Estimated by a model fitted to DFT

When I4/mmm Rb2HgO2(101) on P-3m1 ThCu2P2(10-11) is calculated with surrogate r2SCAN+rVV10, the work of separation W_sep is 1.53 J m⁻².

We ran surrogate r2SCAN+rVV10 on cubic HfO2(110) on cubic MgRh2O4(110) and found that its work of separation W_sep is 2.44 J m⁻².